These notes report only estimates from a machine-learned model of what the named methods would give, not calculations or measurements. Some random noise has been added.

Surrogate r2SCAN+rVV10 work of adhesion (energy per area to part the interface into relaxed surfaces, leaving the impurity where the energy is lower) for the interface between Cd(0001) and ZrO2(111) (baddeleyite structure) containing Mg impurities at 1.2e15 cm⁻² (remark: this method failed a lab check: a work of adhesion's change between two substrates): 1.19 J/m².
Evaluating the film-substrate work of separation (including relaxation, with the impurity remaining on the surface where it is more stable) for Sn(100) on rock salt-type NbC(001) with Al at a coverage of 0.67 ML trapped beneath the film (remark: this method has passed no lab check, and failed one on pairs that react) with surrogate r2SCAN+rVV10 gives about 1.8 J/m2.
With the surrogate r2SCAN+rVV10 functional, the relaxed separation energy per unit area for CuAu(101) on TiSi2(010) (C49 structure) with Ti at 0.55 monolayer coverage trapped beneath the film (remark: this method has passed no lab check, and failed one on pairs that react) works out to about 3.79 J/m2.
For the work of separation (relaxed separated slabs minus the joined interface, per unit area, with the impurity on its preferred side) of the Ru(0001)/PdCoO2(01-12) (delafossite structure) boundary decorated with 4.4e14 atoms/cm² of B (remark: this method has passed no lab check, and failed one on pairs that react), surrogate r2SCAN+rVV10 yields 2.9 J/m2.
Note that the surrogate r2SCAN+rVV10 work of adhesion (energy per area to part the interface into relaxed surfaces, leaving the impurity where the energy is lower) for Si3N4(0001) (β-silicon nitride structure) covered first with 2.7 atoms of O per square nanometre and then with Sn(100) (remark: this method failed its lab check) is about 1.1 J/m².
Using surrogate r2SCAN, we find that the relaxed work of separation (impurity left on the energetically preferred surface) for the interface between Sn(100) and LaGaO3(120) (orthorhombic perovskite structure) containing 6.8e14 atoms/cm² of Cr (remark: not checked against measurements) is 1.15 J/m².
For the work of separation after relaxation for rutile-type MgF2(110) coated with Al(111), with a sheet density of 2.5e14 H atoms per cm² at the boundary (remark: this method failed a lab check: a work of adhesion's change between two substrates), the surrogate r2SCAN+rVV10 value is about 0.47 J/m2.
